These calculated values have been blurred a little, so none is exact

Compound; Space group; Case; Functional; Result
zinc-blende GaAs; F-43m; Be on Ga's site next to Ga on As's site; approximate HSE06 hybrid DFT; binding energy (positive if they attract) (Be_Ga(-1) + Ga_As(+1) + h⁺ → Be_Ga–Ga_As(+1)) 0.45 eV
HfZrO4; Pc; La on Zr's site next to Y on Hf's site, an ordered alloy; approximate HSE06 hybrid DFT; binding energy (positive if they attract) (between neutral defects) 0.46 eV
monoclinic HfO2; P21/c; Ba on Hf's site next to Nb on Hf's site; approximate HSE06 hybrid DFT; transition level above valence band (-2/-3) 4.74 eV
hexagonal gallium mononitride (GaN); #186; interstitial hydrogen (H_i) diffusion, wurtzite, 1+ charge state; approximate HSE06 hybrid DFT; migration barrier (within the (0 0 1) plane) 1.26 eV